ML-DFT (r2SCAN) predicts that Rh6MnNb (space group P4/mmm, #123) has a solar-weighted absorptance of an optically thick sample of 31.0 %. ML-r²SCAN+rVV10 with HSE06 band edges predicts that the point defect Al<sub>Si</sub> in orthorhombic silicon disulfide (space group Ibam, orthorhombic) (remark: further charges may be stable) has a transition level ε(0/-) measured down from the CBM of 3.11 eV.